Surrogate-model predictions

Within estimated r2SCAN+rVV10, Ti2O(10-10) [P-3m1] on a Ra(100) [Im-3m] substrate is found to have a work of separation per unit area of 1.41 J/m².

CaGeN2(100) [I-42d] on a BaI2(101) [Pnma] substrate was studied in estimated r2SCAN+rVV10, where its work of separation per unit area equals 1.02 J/m².

Within estimated r2SCAN+rVV10, P42/n Nb3Si(100) on P21/c TaON(100) (remark: this method failed a lab check: work of separation) is found to have a work of separation per unit area of 2.55 J/m².

Ni2In3(01-11) [P-3m1] on a Cd(0001) [P6_3/mmc] substrate was studied in estimated r2SCAN+rVV10, where its work of separation per unit area equals 1.42 J/m².

PdHg(110) [P4/mmm] on a Cu(110) [Fm-3m] substrate was studied in estimated r2SCAN+rVV10, where its work of separation per unit area equals 2.5 J/m².

Within estimated r2SCAN+rVV10, InPO4(011) [Cmcm] on a MgTi2O5(110) [Cmcm] substrate is found to have a work of separation per unit area of 1.19 J/m².

Within estimated r2SCAN+rVV10, ZnTiO3(10-14) [R-3] on a Cs2PtCl6(110) [Fm-3m] substrate is found to have a work of separation per unit area of 0.34 J/m².

Pd7Se4(110) [P2_12_12] on a Ta2AlC(0001) [P6_3/mmc] substrate was studied in estimated r2SCAN+rVV10, where its work of separation per unit area equals 4.07 J/m².

I4/mmm Rb2CaH4(001) on P-4m2 InGaSb2(100) [zincblende (110)] was studied in estimated r2SCAN+rVV10, where its work of separation per unit area equals 0.25 J/m².

Within estimated r2SCAN+rVV10, Fm-3m Rb2TeCl6(100) on P43212 ZnP2(001) is found to have a work of separation per unit area of 0.39 J/m².

P6/mmm YGa2(11-20) on Pbam Y4C5(100) was studied in estimated r2SCAN+rVV10, where its work of separation per unit area equals 1.54 J/m².

ZrTe(11-20) [P-6m2] on an Ag2SiS3(10-1) [P2_1/c] substrate was studied in estimated r2SCAN+rVV10 (remark: this method failed a lab check: work of separation), where its work of separation per unit area equals 0.98 J/m².